Crystal; Functional; Remark; Result
Ca0.5Pb0.5ZrO3/Ba0.5Sr0.5Zr0.75Hf0.25O3 on KTa0.75Nb0.25O3(001); an ML model of a dielectric-dependent hybrid+SOC; this method failed a lab check; barrier height for electrons going from Ca0.5Pb0.5ZrO3 to Ba0.5Sr0.5Zr0.75Hf0.25O3 -0.29 eV
KSb0.5Nb0.5O3/NaTaO3 heterojunction, strained to SrTiO3 (001); an ML model of a dielectric-dependent hybrid+SOC; this method failed a lab check; barrier height for electrons going from KNb0.5Sb0.5O3 to NaTaO3 -0.30 eV
BiAl0.75Sc0.25O3/LaAl0.75Y0.25O3 on Ba0.5Pb0.5TiO3(001); an ML model of a dielectric-dependent hybrid+SOC; this method failed a lab check; barrier height for electrons going from BiAl0.75Sc0.25O3 to LaAl0.75Y0.25O3 2.35 eV
LaAl0.5Y0.5O3/BaHf0.25Ti0.75O3 on Ba0.5Pb0.5SnO3(001); an ML model of a dielectric-dependent hybrid+SOC; this method failed a lab check; barrier height for electrons going from LaAl0.5Y0.5O3 to BaHf0.25Ti0.75O3 -3.13 eV
YLuO3/LaScO3 heterojunction, strained to SrTiO3 (001); an ML model of a dielectric-dependent hybrid+SOC; this method failed a lab check; barrier height for electrons going from YLuO3 to LaScO3 -0.59 eV
BaTi0.75Sn0.25O3/SrSnO3 heterojunction, strained to K0.5Ag0.5NbO3 (001); an ML model of a dielectric-dependent hybrid+SOC; this method failed a lab check; barrier height for electrons going from BaSn0.25Ti0.75O3 to SrSnO3 0.37 eV
β-Ga2O3/β-Ga0.5Al1.5O3 heterojunction, strained to β-Al1.5In0.5O3 (010); an ML model of a dielectric-dependent hybrid+SOC; this method failed a lab check; barrier height for electrons going from β-Ga2O3 to β-Al1.5Ga0.5O3 1.49 eV
SrTi0.75Zr0.25O3/SrSnO3 heterojunction, strained to SrTiO3 (001); an ML model of a dielectric-dependent hybrid+SOC; this method failed a lab check; barrier height for electrons going from SrZr0.25Ti0.75O3 to SrSnO3 0.20 eV
BiLuO3/Ba0.5Sr0.5Zr0.75Sn0.25O3 heterojunction, strained to KNbO3 (001); an ML model of a dielectric-dependent hybrid+SOC; this method failed a lab check; barrier height for electrons going from BiLuO3 to Ba0.5Sr0.5Zr0.75Sn0.25O3 0.93 eV
BaZrO3/SrSnO3 heterojunction, strained to PrScO3 (001); an ML model of a dielectric-dependent hybrid+SOC; this method failed a lab check; barrier height for electrons going from BaZrO3 to SrSnO3 -1.20 eV
PbHfO3/NaNbO3 heterojunction, strained to KTaO3 (001); an ML model of a dielectric-dependent hybrid+SOC; this method failed a lab check; barrier height for electrons going from PbHfO3 to NaNbO3 -0.59 eV
BaZrO3/La0.5Bi0.5Lu0.5Y0.5O3 heterojunction, strained to PrScO3 (001); an ML model of a dielectric-dependent hybrid+SOC; this method failed a lab check; barrier height for electrons going from BaZrO3 to La0.5Bi0.5Lu0.5Y0.5O3 0.09 eV
PbTiO3/Pb0.5Ba0.5TiO3 heterojunction, strained to SrZrO3 (001); an ML model of a dielectric-dependent hybrid+SOC; this method failed a lab check; barrier height for electrons going from PbTiO3 to Ba0.5Pb0.5TiO3 -0.04 eV
β-Ga2O3/β-Al1.5Ga0.5O3 on β-Al1.5Ga0.5O3(010); an ML model of a dielectric-dependent hybrid+SOC; this method failed a lab check; barrier height for electrons going from β-Ga2O3 to β-Al1.5Ga0.5O3 1.61 eV
β-Ga0.75Al1.25O3/β-Ga2O3 heterojunction, strained to β-Al1.25In0.5Ga0.25O3 (−201); an ML model of a dielectric-dependent hybrid+SOC; this method failed a lab check; barrier height for electrons going from β-Al1.25Ga0.75O3 to β-Ga2O3 -1.01 eV
SrHf0.75Ti0.25O3/LaSc0.75Lu0.25O3 on Ba0.5Sr0.5HfO3(001); an ML model of a dielectric-dependent hybrid+SOC; this method failed a lab check; barrier height for electrons going from SrHf0.75Ti0.25O3 to LaSc0.75Lu0.25O3 1.72 eV